1. Sc4SeIn3 (Pmmm): ML-DFT (r2SCAN) 400–700 nm absorption cross section per volume of a sphere in water in the small-particle limit 17 μm²/μm³
2. In9 Mg4 Ni4 Y7 (I4mm): ML-DFT (r2SCAN) 400–700 nm absorption cross section per volume of a sphere in water in the small-particle limit 15 μm²/μm³
3. S2 Sn2 Ta1 (P6$_3$/mmc): ML-r2SCAN+rVV10 400–700 nm absorption cross section per volume of a sphere in water in the small-particle limit 21 μm²/μm³
4. Ba2 Bi1 Te4 (C2/m): ML-r2SCAN+rVV10 400–700 nm absorption cross section per volume of a sphere in water in the small-particle limit 15 μm²/μm³
5. Se5 Si1 Y5 (C2/m): ML-r2SCAN+rVV10 400–700 nm absorption cross section per volume of a sphere in water in the small-particle limit 9 μm²/μm³
6. Pd1 Rh1 Sc1 (Pnma): ML-DFT (r2SCAN) 400–700 nm absorption cross section per volume of a sphere in water in the small-particle limit 13 μm²/μm³
7. Al1 Ir1 Tc1 (Imm2): ML-DFT (r2SCAN) 400–700 nm absorption cross section per volume of a sphere in water in the small-particle limit 10 μm²/μm³
8. La2 Pt3 Si4 Zn1 (P$\bar{4}$m2): ML-DFT (r2SCAN) 400–700 nm absorption cross section per volume of a sphere in water in the small-particle limit 17 μm²/μm³
9. Ag4 Ca2 Pd2 Si2 Sn1 (P4$_2$/mcm): ML-DFT (r2SCAN) 400–700 nm absorption cross section per volume of a sphere in water in the small-particle limit 33 μm²/μm³
10. La8 Sn9 Y4 (I$\bar{4}$3d): ML-DFT (r2SCAN) 400–700 nm absorption cross section per volume of a sphere in water in the small-particle limit 16 μm²/μm³
11. Ba1 Pd2 (C2/m): ML-DFT (r2SCAN) 400–700 nm absorption cross section per volume of a sphere in water in the small-particle limit 15 μm²/μm³
12. As1 Fe2 Sb4 Se8 Te1 (Amm2): ML-DFT (r2SCAN) 400–700 nm absorption cross section per volume of a sphere in water in the small-particle limit 11 μm²/μm³